Estimates, from a fitted model

Columns: ML-estimated band gap [eV]; ML-estimated shear modulus [GPa]; ML-estimated thermal conductivity κ [W/(m K)]; ML-estimated enthalpy of formation from the elements [eV/atom]
AgZrRbS$_3$ = 1.82 20.8 0.76 -1.37
BiNa$_3$Te$_3$ = 1.04 9.9 0.52 -0.73
AgTlAl$_2$Te$_4$ = 1.43 15.1 0.54 -0.47
Li2Ir0.94Ru0.06O3 = 0.36 47.4 4.09 -1.60
FeAs0.94P0.06O4 = 2.50 39.0 5.2 -1.58
GeCr$_2$O$_5$ = 3.38 92 6.8 -2.23
Sr$_2$Ca$_{0.15}$Mg$_{0.85}$OsO$_6$ = 0.91 60 2.86 -2.50
LaCsSe$_2$ = 3.20 18.6 1.46 -2.03